Machine-learning estimates, not calculations

Compound; Space group; Case; Theory; Result
bixbyite In2O3; Ia-3; Be-on-In substitution in the first coordination shell of the Mo-on-In substitution; ML-estimated HSE06; charge-neutral pair binding energy 2.21 eV
silicon; -; nearest-neighbor pair of an extra, interstitial nitrogen atom and a Co_i interstitial; ML-predicted HSE06; binding energy evaluated at the conduction band's bottom 1.51 eV
HfZrO4; Pc; nearest-neighbour pair of Se substituting for O and W occupying one Zr site, an ordered alloy; ML-predicted HSE06; Fermi-level-dependent binding energy at the host's own trapped hole's level -1.55 eV
beta-Ga2O3; C2/m; extra, interstitial cobalt atom beside substitutional chlorine on the oxygen sublattice; ML-predicted HSE06; complex binding energy with E_F at mid-gap -0.96 eV